# Output of a DFT surrogate for materials that may not exist (not first-principles results)

According to ML-r2SCAN+U shifted to the HSE06 gap, Na3Ho2CrO6 (No. 12) has a n at 589 nm of 1.86.
According to ML-r2SCAN+U shifted to the HSE06 gap, Fr3InNi2O9 (No. 12) has a n at 589 nm of 2.18.
According to ML-r2SCAN+U shifted to the HSE06 gap, Cs4Ni7(PO4)6 (Cm) has a n at 589 nm of 1.70.
At the ML-r2SCAN shifted to the HSE06 gap level, HoRhTeO6 (P-31c) shows a n at 589 nm of 2.12.